Machine-learning estimates, not calculations

Crystal	Case	Theory	Energy gain upon N_i(+2) + Na_i(+1) → N_i–Na_i(+3) [eV]
baddeleyite-type HfO2	interstitial N next to interstitial Na	estimated HSE06	-0.17